Compound	Space group	Case	Theory	Ionization energy [eV]
Na<sub>3</sub>Al<sub>3</sub>Sb<sub>4</sub>(100) surface	I-43d, no. 220	from the bulk band edges	ML-r2SCAN+rVV10	4.01